Learned estimates of DFT results for known or invented materials (not simulated directly)

Task: estimate the ML-HSE06 + spin-orbit coupling result for Ge0.96875Sn0.03125/InAs0.25P0.75 on In0.9375Ga0.0625As(110) (remark: this method failed a lab check).
Answer: conduction band lineup (InAs₀.₂₅P₀.₇₅ measured from Ge₀.₉₆₈₇₅Sn₀.₀₃₁₂₅) 0.41 eV

Task: estimate the ML-DFT (r2SCAN) result for the (010) NiB₄₈As₈ surface (Cm, No. 8).
Answer: specific surface energy 2.48 J/m^2

Task: estimate the ML-r2SCAN+rVV10 result for YAlO₃(010) covered by Ir(001) (remark: this method failed a lab check).
Answer: W_sep 2.34 J/m^2

Q: What does ML-DFT (r2SCAN) give for SnSrN (P4/nmm, No. 129)?
A: The estimated electronic band gap is 0.00 eV.

Q: What does ML-r2SCAN+rVV10 give for a-La₀.₄₄Al₀.₃₁W₀.₂₅O₁.₈₇₅ (remark: a learned potential made the glass)?
A: The mass per unit volume is 5.77 g cm⁻³.

Task: estimate the ML-r2SCAN+rVV10 result for single-layer SnSe in contact with Pt(111).
Answer: unrelaxed work of separation W_sep 1.91 J/m^2

Task: estimate the ML-DFT (r2SCAN) result for ordered Cs₀.₅K₁.₅CdSn (Pm, No. 6) (at 300 K).
Answer: lattice thermal conductivity κl in the absence of isotopic disorder 0.48 W/(m K)

Task: estimate the ML-r2SCAN+rVV10 result for a-Si₀.₁C₀.₆₈O₀.₀₈H₀.₁₄ (mass density 2.649 g cm⁻³) (remark: a learned potential made the glass).
Answer: modulus of elasticity 291 GPa